Surrogate-model predictions

cubic Y2O3, pair made of a substitutional Ge impurity at the Y site and a substitutional Be impurity at the Y site
functional: ML-estimated DFT-HSE06
remark: shallow levels aren't counted
transition level above valence band (+2/+1): 1.02 eV